{"compound": "Sr3SnTe4", "space_group": "P4/mmm", "method": "ML-r²SCAN+rVV10", "zero-point energy [meV atom⁻¹]": 17.0}
{"compound": "Sc5Mn2Al3P10O40", "space_group": "Pnma", "method": "ML-r²SCAN", "Fröhlich coupling constant α for electrons": 9.3}
{"compound": "orthorhombic La2PdGa3", "space_group": "#69", "method": "ML-r²SCAN", "minimum Drude plasma frequency over polarization directions [eV]": 2.47}
{"compound": "Ba2CuMoO6", "space_group": "Fm-3m", "method": "ML-r²SCAN+SOC", "band gap Eg including spin-orbit coupling (r2SCAN) [eV]": 1.09}
{"compound": "Cu2MgAu4Zn", "space_group": "R-3m", "method": "ML-r²SCAN", "cohesive energy of the solid [eV/atom]": 3.30}
{"compound": "tetragonal La2SiIr3Ge4", "space_group": "#115", "method": "ML-r²SCAN", "atomization energy per atom with SOC [eV/atom]": 5.48}
{"compound": "tetragonal Rb4OI2", "space_group": "#139", "method": "ML-r²SCAN+rVV10", "mh (∥ ab) [m₀]": 1.25}
{"compound": "orthorhombic Mn3PdAl4", "space_group": "#47", "method": "ML-r²SCAN", "imaginary dielectric function ε2 (interband only) at 0.75 eV": 44.1}
{"compound": "hexagonal Ca5Mn18In12Ga10Sn20", "space_group": "#191", "method": "ML-r²SCAN", "reflectivity at 450 nm [%]": 59.4}
{"compound": "orthorhombic VW2ReS8", "space_group": "#63", "method": "ML-HSE06+D3", "estimated smallest direct gap [eV]": 1.44}
{"compound": "MgAlGa10Pd4", "space_group": "Pmmm", "method": "ML-r²SCAN", "VLT (10 nm film) [%]": 15.4}
{"compound": "monoclinic TiZr2O6", "space_group": "#15", "method": "ML-r²SCAN", "B/G": 2.47}
{"compound": "rhombohedral SrLa3SbSe4", "space_group": "#146", "system": "Se vacancy defect (Vac_Se), under the most favorable growth conditions for the defect", "method": "ML-r²SCAN with HSE06 band edges", "remark": "further charges may be stable", "formation energy at the VBM for charge state 0 [eV]": 1.26}
{"compound": "monoclinic Cd6SiS5", "space_group": "#12", "method": "ML-r²SCAN", "speed of sound (transverse waves) [km/s]": 2.03}
{"compound": "cubic V6CrIn4NiB2", "space_group": "#200", "method": "ML-r²SCAN", "d ln M/d ln V": 2.21}
{"compound": "Nb6CN2", "space_group": "P312", "method": "ML-r²SCAN", "minimum unscreened plasma frequency [eV]": 2.82}
{"compound": "MnLa2O4", "space_group": "P-1", "system": "at 300 K", "method": "ML-r²SCAN+U", "lattice thermal diffusivity (D_lat) [mm²/s]": 1.21}
{"compound": "orthorhombic Li2Mg2(SO4)3", "space_group": "#60", "method": "ML-r²SCAN", "electron effective mass along c [m₀]": 0.58}
{"compound": "Ti3Ir2Ga", "space_group": "P-3m1", "method": "ML-r²SCAN", "wavelength of the reflectance dip [nm]": 478}
{"compound": "cubic LaAg3W4O12", "space_group": "#204", "method": "ML-r²SCAN", "longitudinal wave speed cL [km/s]": 5.89}
{"compound": "orthorhombic Ba3V6Ge3Se16S8", "space_group": "#64", "method": "ML-r²SCAN", "maximum polar-mode LO frequency ωLO [cm⁻¹]": 456}
{"compound": "tetragonal Ca2Nb2O5N", "space_group": "#123", "method": "ML-r²SCAN", "unscreened intraband plasma energy [eV]": 3.44}
{"compound": "monoclinic RhCeC", "space_group": "#12", "method": "ML-r²SCAN", "maximum Drude plasma frequency [eV]": 3.07}
{"compound": "hexagonal Ba2SiAg3", "space_group": "#194", "method": "ML-r²SCAN", "electronic DOS g(EF) [per eV per atom]": 0.558}
{"compound": "tetragonal GaCrFeO6", "space_group": "#102", "system": "absolute temperature 300 K", "method": "ML-r²SCAN+U", "lattice thermal diffusivity (D_lat) [mm²/s]": 1.90}
{"compound": "monoclinic FeRh2O8", "space_group": "#12", "method": "ML-r²SCAN", "maximum sphere-projected spin moment [μB]": 3.37}
{"compound": "rhombohedral Bi2MnCuO6", "space_group": "#146", "method": "ML-r²SCAN+U", "modulus of elasticity [GPa]": 113}
{"compound": "monoclinic Ca6Mg2S", "space_group": "#14", "method": "ML-r²SCAN", "elastic stiffness constant C44 [GPa]": 15.1}
{"compound": "monoclinic Hf2IrSb", "space_group": "#11", "method": "ML-r²SCAN", "CIE L*": 71.9}
{"compound": "SrAuGe", "space_group": "P213", "method": "ML-r²SCAN", "estimated Eg^SOC [eV]": 0.00}
{"compound": "ScCr2NiP4", "space_group": "R3m", "method": "ML-r²SCAN", "speed of sound (transverse waves) [km/s]": 4.09}
{"compound": "cubic Fe2CuMo6O21", "space_group": "#229", "method": "ML-r²SCAN+rVV10", "magnetic moment per atom [μB per atom]": 0.101}